Output of a DFT surrogate:

We ran ML-r²SCAN+rVV10 and r²SCAN on cesium hexabromopalladate(IV) (Pmn2_1, no. 31) and found that its mean longitudinal optical phonon energy is 12.0 meV.
When Ti3Nd2BaO10 (Cmcm, no. 63) is calculated with ML-r²SCAN, the mean longitudinal optical phonon energy is 67.1 meV.